# Values estimated by a neural network for known or invented materials

We ran ML-r2SCAN+rVV10 with HSE06 band edges on R-3m KDyS2(10-14) on Fm-3m SrF2(110) (remark: 4f levels left out) and found that its valence band step from the substrate to the film is 4.81 eV.

We ran ML-DFT-r2SCAN on Pb2SrMgO6 [Pmn21] and found that its clamped-ion permittivity ε∞ computed with the r2SCAN functional is 5.57.

We ran ML-r2SCAN+rVV10 on Zr0.82Hf0.09Pb0.09O0.78N0.75 glass (remark: a learned potential made the glass) and found that its material density is 6.24 g/cm3.

When Rb3La2YTe6 [P1] is calculated with ML-r2SCAN+rVV10, the enthalpy of formation is -1.70 eV atom⁻¹.

When RuIn6O12 [R-3] is calculated with ML-DFT-r2SCAN, the bulk elastic modulus is 173 GPa.

When the (10-1) surface plane of Pd2SrAs2 [P21/c] is calculated with ML-r2SCAN+rVV10, the surface energy is 0.94 J/m^2.

When Mg0.71Si0.29O1.07N0.15 glass is calculated with ML-DFT-HSE06 (remark: a learned potential made the glass), the estimated electronic band gap taking tail states into account is 4.13 eV.

We ran ML-DFT-r2SCAN on Ga at infinite dilution in fcc palladium and found that its enthalpy of solution from the pure element is -2.02 eV.